formula; space group; case; method; remark; result
Cu(111) on NaF(001) (rock salt structure); -; -; ML-r²SCAN+rVV10 with HSE06 band edges; -; electron barrier 4.31 eV
triclinic CoBi2Ti2S8; P1; 300 K; ML-r²SCAN; -; isotopically pure lattice thermal conductivity 1.37 W/(m K)
(114) tetragonal InTe3 surface; P4/nmm; -; ML-r²SCAN+rVV10; -; work function 4.82 eV
monoclinic MgPd2F8; C2/m; -; ML-r²SCAN; -; electron effective mass 2.62 m_e
calcium oxide (110) (rock salt structure)–aluminum (111) interface; -; -; ML-r²SCAN+rVV10 with HSE06 band edges; -; electron barrier 1.26 eV
tetragonal Ni3Sb; I-4; nickel–antimony anti-site defect pair, charge: 0; ML-r²SCAN; -; energy to exchange two nearby atoms 2.09 eV
trigonal ordered CdTe0.5S0.5; P3m1; 300 K; ML-r²SCAN+rVV10; -; isotopically pure lattice thermal conductivity 3.8 W/(m K)
triclinic CaTeF6; P-1; -; ML-r²SCAN and HSE06; -; static dielectric constant 9.7
glassy La–Ga–W–O (17.1 at.% La, 13.1 at.% Ga, 6.2 at.% W and 63.7 at.% O); -; -; ML-r²SCAN+rVV10; a learned potential made the glass; density 6.09 g/cm³
triclinic SrV2(P2O7)2; P-1; -; ML-r²SCAN+U; -; hole mass 10.3 m_e
MgRhCuAu; Pmmm; (112) surface; ML-r²SCAN; -; surface energy 1.47 J/m2
Fe2Al2In; P4/mbm; (100) surface; ML-r²SCAN; -; work function 4.24 eV
rhombohedral Ti3NbCo4; R-3m; -; ML-r²SCAN, quasi-harmonic to first order; -; mean linear thermal expansion at 300 K by r2SCAN 7.5 10⁻⁶/K
a-SiO2/a-HfO2 interface with Pr–Sc oxide interlayer (cation ratio 75:25); -; -; ML-r²SCAN; "a learned potential made the glass; this method failed a lab check; the HfO2 is largely crystalline"; threshold shift -0.518 V
tetragonal CrSnAsO6; P4_2nm; -; ML-HSE06; -; electronic permittivity 4.30
orthorhombic Co3Al2Sn2; Immm; -; ML-r²SCAN; -; estimated band gap 0.00 eV
tantalum hemicarbide (0001) on a barium sulfide (100) substrate; -; -; ML-r²SCAN+rVV10 with HSE06 band edges; this method failed a lab check; electron barrier 0.01 eV
Sr0.5Ba0.5TiO3/LaY0.5Al0.5O3 heterojunction (substrate: SrTiO3(001)); -; -; an ML model of a dielectric-dependent hybrid+SOC; this method failed a lab check; electron barrier from the first layer into the second 3.13 eV
CaAgScS3; Cmcm; -; ML-r²SCAN; -; hole mass 0.83 m_e
orthorhombic CaMgAgAl; Cmc2_1; -; ML-r²SCAN; -; bulk modulus 49.5 GPa
R-3m Ti8C5(0001) on Fd-3m ZnRh2O4(110); -; -; ML-r²SCAN+rVV10 with HSE06 band edges; this method failed a lab check; electron barrier 1.31 eV
cubic Sr2ZrSiO6; Fm-3m; -; ML-r²SCAN; -; shear modulus 124 GPa
lanthanum scandate/strontium hafnate heterojunction (substrate: Sr0.5Pb0.5Sn0.75Ti0.25O3(001)); -; -; an ML model of a dielectric-dependent hybrid+SOC; this method failed a lab check; electron barrier from the first layer into the second -0.36 eV
Na3Ca3CoSb4; P-43m; -; ML-HSE06; -; estimated band gap 0.59 eV